A fitted model's guesses for possibly hypothetical materials (not calculations).

ML-r2SCAN run on Ni3Hf on amorphous HfO2 with 7 O/nm² between them (remark: a learned potential made the glass; this method failed a lab check) finished: EWF = 4.39 eV
ML-r²SCAN+rVV10 run on Rh(110)/CuAlS₂(110) junction, coincidence cell 3 (remark: this method failed a lab check) finished: separation work = 2.33 J/m^2
ML-r²SCAN+rVV10 run on amorphous Si78Ba18Zr4 oxynitride with 29% N (remark: a learned potential made the glass) finished: gravimetric density = 3.35 g cm⁻³
ML-r²SCAN with HSE06's shift run on amorphous As20In25Se55 (remark: a learned potential made the glass; this method failed a lab check) finished: estimated optical band gap Eg from the Tauc plot = 1.38 eV